Surrogate-model predictions

estimated r²SCAN+rVV10 gives orthorhombic ZrSi2(010) grown on cubic Co(100) a work per unit area to separate the interface into two free surfaces of 4.94 J/m².